Machine-learning estimates, not calculations

BN in F-43m, vacancy of N next to interstitial Fe; ML-HSE06 hybrid DFT (remark: shallow levels aren't counted); transition level ε(0/−) measured down from the CBM: 0.79 eV
wurtzite OZn in P6$_3$mc, complex of Li at an interstitial site and a Nb-for-Zn substitution (Li$_{i}$–Nb$_{Zn}$); ML-HSE06 hybrid DFT (remark: shallow levels aren't counted); transition level ε(4+/3+) measured from the VBM: 1.14 eV
ferroelectric orthorhombic HfO$_2$, complex of a vacancy on the O sublattice and a Sn-for-Hf substitution (V$_{O}$–Sn$_{Hf}$); ML-HSE06 hybrid DFT; binding energy (neutral pair from neutral constituents, positive if bound): 1.54 eV
bixbyite O$_3$Sc$_2$, complex of Be at an interstitial site and an In-for-Sc substitution (Be$_{i}$–In$_{Sc}$); ML-predicted HSE06 hybrid DFT; binding energy (Fermi energy at mid-gap, positive if bound): 0.14 eV
wurtzite GaN in P6$_3$mc, complex of a Cd-for-Ga substitution and a Ba-for-Ga substitution (Cd$_{Ga}$–Ba$_{Ga}$); estimated HSE06 hybrid DFT; binding energy (Ba$_{Ga}$[+] + Cd$_{Ga}$[−] ⇌ (Ba$_{Ga}$–Cd$_{Ga}$)[0], positive if bound): 0.69 eV
CuAu-I ordered InGaAs2 in P-4m2, Nb on Ga's site next to Sc on Ga's site, an ordered alloy; ML-predicted HSE06 hybrid DFT; binding energy (Nb$_{Ga}$[0] + Sc$_{Ga}$[0] ⇌ (Nb$_{Ga}$–Sc$_{Ga}$)[0], positive if bound): 0.07 eV
corundum (Al$_2$O$_3$), complex of Li at an interstitial site and a La-for-Al substitution (Li$_{i}$–La$_{Al}$); ML-estimated HSE06 hybrid DFT; binding energy (La$_{Al}$[0] + Li$_{i}$[+] ⇌ (La$_{Al}$–Li$_{i}$)[+], positive if bound): 0.21 eV
zinc-blende SiGe in F-43m, Ag on Si's site next to Al on Ge's site, an ordered alloy; ML-HSE06 hybrid DFT (remark: shallow levels aren't counted); transition level ε(−/2−) measured from the VBM: 0.77 eV